Estimated by a model fitted to DFT

a cubic ZrN(100)/tetragonal Hf3Si2(100) stack was studied in ML-predicted r2SCAN+rVV10, where its ideal work of separation (W_sep) equals 2.7 J/m².
Within ML-predicted r2SCAN+rVV10, a hexagonal MoP(0001)/tetragonal In(101) stack is found to have an ideal work of separation (W_sep) of 3.7 J/m².
Within ML-predicted r2SCAN+rVV10, the Pd(001)/BaF2(110) interface (remark: this method failed a lab check: a work of adhesion's change between two substrates) is found to have a separation work of 0.5 J/m².
Within ML-predicted r2SCAN+rVV10, a cubic ErSb(100)/orthorhombic MoGe2(001) stack is found to have an ideal work of separation (W_sep) of 1.8 J/m².
Within ML-predicted r2SCAN+rVV10, Pm-3n Nb3Ge(110) on I-42d CuBS2(101) (remark: this method failed a lab check: work of separation) is found to have an ideal work of separation (W_sep) of 3.2 J/m².
a tetragonal HfSiS(001)/tetragonal BaHI(001) stack was studied in ML-predicted r2SCAN+rVV10 (remark: this method failed a lab check: work of separation), where its ideal work of separation (W_sep) equals 0.2 J/m².
Within ML-predicted r2SCAN+rVV10, a cubic TiRu(111)/hexagonal CoSn(10-10) stack is found to have an ideal work of separation (W_sep) of 3.4 J/m².
Within ML-predicted r2SCAN+rVV10, a cubic Pd(100)/cubic LuRh2(100) stack is found to have an ideal work of separation (W_sep) of 4.2 J/m².
Fm-3m YP(100) on R-3m Al4C3(0001) was studied in ML-predicted r2SCAN+rVV10 (remark: this method failed a lab check: work of separation), where its ideal work of separation (W_sep) equals 0.9 J/m².
a monoclinic Pd5B2(201)/tetragonal V8N(100) stack was studied in ML-predicted r2SCAN+rVV10, where its ideal work of separation (W_sep) equals 4.8 J/m².
Within ML-predicted r2SCAN+rVV10, an orthorhombic Zr3AlN(001)/hexagonal Zr(0001) stack is found to have an ideal work of separation (W_sep) of 3.6 J/m².
Within ML-predicted r2SCAN+rVV10, a cubic ThN(111)/trigonal IrGe4(0001) stack is found to have an ideal work of separation (W_sep) of 3.5 J/m².
a hexagonal FeSn(20-21)/orthorhombic Nb2C(100) stack was studied in ML-predicted r2SCAN+rVV10, where its ideal work of separation (W_sep) equals 2.6 J/m².
Within ML-predicted r2SCAN+rVV10, a tetragonal TeO2(101)/rhombohedral RbNdSe2(10-14) stack is found to have an ideal work of separation (W_sep) of 0.7 J/m².
a hexagonal Tm(0001)/cubic FeSi(100) stack was studied in ML-predicted r2SCAN+rVV10 (remark: this method failed a lab check: work of separation), where its ideal work of separation (W_sep) equals 4 J/m².
Within ML-predicted r2SCAN+rVV10, a trigonal TiTe2(0001)/cubic ZrIr3(111) stack is found to have an ideal work of separation (W_sep) of 1.7 J/m².